Surrogate-model predictions

At the surrogate r2SCAN+rVV10 level, R-3m Bi4Se3(0001) on I4/mcm Ir3Si(001) shows an ideal work of separation of 2.19 J/m^2.

According to surrogate r2SCAN+rVV10, the tantalum nitride (10-10) (P-62m)/tetragonal InGaP₂(100) [zincblende (110)] interface (remark: this method failed a lab check: work of separation) has an ideal work of separation of 2.09 J/m^2.

At the surrogate r2SCAN+rVV10 level, C2/c Cu6Sn5(100) on P-3m1 Zr5Te6(11-20) shows an ideal work of separation of 1.42 J/m^2.

At the surrogate r2SCAN+rVV10 level, nickel(001) on a platinum silicide (011) substrate (remark: this method has passed no lab check, and failed one on pairs that react) shows an ideal work of separation of 3.66 J/m^2.

At the surrogate r2SCAN+rVV10 level, ruthenium(0001) on a titanium monosilicide (001) substrate (remark: this method has passed no lab check, and failed one on pairs that react) shows an ideal work of separation of 4.63 J/m^2.

According to surrogate r2SCAN+rVV10, the orthorhombic Pd₃S(001)/C49 zirconium disilicide (010) interface has an ideal work of separation of 3.75 J/m^2.

At the surrogate r2SCAN+rVV10 level, the orthorhombic calcium zirconate (001)/C-type praseodymium(III) oxide (110) interface shows an ideal work of separation of 1.55 J/m^2.

According to surrogate r2SCAN+rVV10, the zircon-type terbium vanadate (100)/xenotime terbium phosphate (100) interface has an ideal work of separation of 1.67 J/m^2.

According to surrogate r2SCAN+rVV10, the fcc silver(100)/orthorhombic antimony selenide (100) interface (remark: this method failed a lab check: work of separation) has an ideal work of separation of 0.68 J/m^2.

According to surrogate r2SCAN+rVV10, the trigonal tantalum hemicarbide (01-11)/hexagonal chromium antimonide (10-10) interface has an ideal work of separation of 2.84 J/m^2.

According to surrogate r2SCAN+rVV10, the fcc rhodium(100)/tetragonal iron platinum (001) interface has an ideal work of separation of 6.43 J/m^2.

At the surrogate r2SCAN+rVV10 level, the cubic FeNi₃(111)/tetragonal PZT 50/50 (110) [perovskite (100)] interface (remark: this method failed a lab check: work of separation) shows an ideal work of separation of 1.43 J/m^2.

According to surrogate r2SCAN+rVV10, the hexagonal Ti₃Se₄(10-10)/hexagonal nickel arsenide (10-10) interface has an ideal work of separation of 1.49 J/m^2.

At the surrogate r2SCAN+rVV10 level, Pm-3m KMgF3(100) on Pnma Sb2S3(101) shows an ideal work of separation of 0.28 J/m^2.

At the surrogate r2SCAN+rVV10 level, the β-Mo₂N(001)/orthorhombic calcium sulfate (010) interface (remark: this method failed a lab check: work of separation) shows an ideal work of separation of 0.91 J/m^2.

According to surrogate r2SCAN+rVV10, F-43m HoNiSb(110) on Pnma LaGaO3(100) has an ideal work of separation of 1.53 J/m^2.

According to surrogate r2SCAN+rVV10, the tetragonal SrTiN₂(001)/monoclinic zirconium trisulfide (001) interface has an ideal work of separation of 0.61 J/m^2.

According to surrogate r2SCAN+rVV10, the cubic HoTl(111)/cubic yttrium antimonide (100) interface has an ideal work of separation of 1.3 J/m^2.

At the surrogate r2SCAN+rVV10 level, P63/mmc AlTi4N3(0001) on Pnma Ru4Si3(001) shows an ideal work of separation of 5.11 J/m^2.

At the surrogate r2SCAN+rVV10 level, the silica(101) (I-42d)/rhombohedral gallium fluoride (0001) interface shows an ideal work of separation of 2.75 J/m^2.

According to surrogate r2SCAN+rVV10, the rhombohedral MgPdF₆(01-12)/ferroelectric orthorhombic zirconia(100) interface has an ideal work of separation of 1.21 J/m^2.

At the surrogate r2SCAN+rVV10 level, the tantalum nitride (10-10) (P-6m2)/hexagonal rhenium(10-11) interface shows an ideal work of separation of 3.4 J/m^2.

At the surrogate r2SCAN+rVV10 level, the anti-ThCr2Si2-type Gd₂BiO₂(001)/α-Mg₃Sb₂(0001) interface (remark: this method failed a lab check: work of separation) shows an ideal work of separation of 1.56 J/m^2.

At the surrogate r2SCAN+rVV10 level, the B2 ErMg(110)/rutile iridium oxide (101) interface shows an ideal work of separation of 5.27 J/m^2.